Crystal & Symmetry & System & Method & Ionization energy [eV] \\
\hline
cubic SnCuIrTi(110) & F-43m & - & ML-DFT (r2SCAN) & 4.57 \\
tetragonal Hf2Ba3O7(110) & I4/mmm & - & ML-DFT (r2SCAN) & 5.46 \\
tetragonal Sc2La2SrO7(110) & I-42m & - & ML-DFT (r2SCAN) & 5.05 \\
orthorhombic TeSe(010) & Ama2 & - & ML-DFT (r2SCAN) & 5.09 \\
Be3SeS2 & Cc & (010) surface & ML-DFT (r2SCAN) & 6.48 \\
orthorhombic ZnCd2Se3(110) & Cmc2_1 & - & ML-r2SCAN+rVV10 & 6.05 \\
hexagonal Ca3AsN(0001) & P6_3/mmc & - & ML-DFT (r2SCAN) & 2.83 \\
ZrSn5O12 & Cmmm & (100) surface & ML-DFT (r2SCAN) & 7.66 \\
orthorhombic lutetium sulfide(210) & Pnma & - & ML-r2SCAN+D4 & 5.76 \\
orthorhombic Cd6Li2S7(010) & Cccm & - & ML-r2SCAN+rVV10 & 6.22 \\
Y2O(SeO3)2 & Imm2 & (100) surface & ML-r2SCAN+rVV10 & 6.25 \\
rhombohedral PuTh3Sr4N8(0001) & R-3m & - & ML-DFT (r2SCAN) & 2.01 \\
monoclinic Al2Sr3Ge4O14(100) & C2 & - & ML-DFT (r2SCAN) & 6.31 \\
orthorhombic Sn2TiO6(311) & Pbcn & - & ML-DFT (r2SCAN) & 7.33 \\
rhombohedral CuSe3I(10-14) & R-3m & - & ML-r2SCAN+rVV10 & 5.34 \\
GdTa3O9 & P21/m & (011) surface & ML-DFT (r2SCAN) & 7.12 \\
monoclinic W4NaK7O16(110) & Cm & - & ML-r2SCAN+rVV10 & 5.80 \\
scheelite-type strontium chromate(001) & - & - & ML-DFT (r2SCAN) & 7.33 \\
trigonal TiHg3S2F6(10-12) & P-3m1 & - & ML-r2SCAN+U+rVV10 & 7.34 \\
monoclinic Gd2O6Se(010) & C2/c & - & ML-DFT (r2SCAN) & 6.89 \\
orthorhombic Zr2LuO4N(110) & Cmcm & - & ML-DFT (r2SCAN) & 5.48 \\
trigonal CuAgF6(10-11) & P312 & - & ML-DFT (r2SCAN) & 8.97 \\
triclinic C5H9CuNO5(10-1) & P-1 & - & ML-r2SCAN+rVV10 & 5.57 \\
monoclinic Mo4Y2S15(100) & P2_1/c & - & ML-DFT (r2SCAN) & 5.91 \\